Machine-learning estimates, not calculations

ML-HSE06 gives the Ti-on-Hf substitution with the Ta-on-Hf substitution as its nearest neighbour in monoclinic HfO2 an energy gain upon Ta_Hf(+1) + Ti_Hf(0) → Ta_Hf–Ti_Hf(+1) of 0.08 eV.

surrogate HSE06 predicts that the In-on-C substitution next to the Te-on-Si substitution in 4H-SiC (space group P63mc) has an association energy for In_C(-1) + Te_Si(0) → In_C–Te_Si(-1) of 0.67 eV.